# Learned estimates of DFT results

Calculations on F-site S in rhombohedral Mg2BN2F (space group R-3m, no. 166) (growth conditions most conducive to defect formation) with ML-r²SCAN+rVV10 with HSE06 band edges (remark: further charges may be stable) yield a formation energy with the Fermi level at midgap of 2.74 eV.
Calculations on a neutral Rh vacancy in tetragonal Sc-Rh-Zn compound Sc3Rh2Zn (space group P4/mmm, no. 123) (rhodium chemical potential at its upper limit) with ML-r2SCAN yield a defect formation energy of 2.51 eV.
Calculations on H in an interstitial position in tetragonal HfGeO4 (hafnium germanate) (space group I41/amd, no. 141) with an ML model of the study of a defect (r²SCAN, against HSE06's band edges) (remark: further charges may be stable) yield a ΔEf of the defect at midgap under optimal growth conditions for its formation of 0.92 eV.
Calculations on triclinic rubidium potassium copper phosphide (RbK2Cu3P2) (space group P-1, no. 2) with ML-r2SCAN yield a me* of 0.43 mₑ.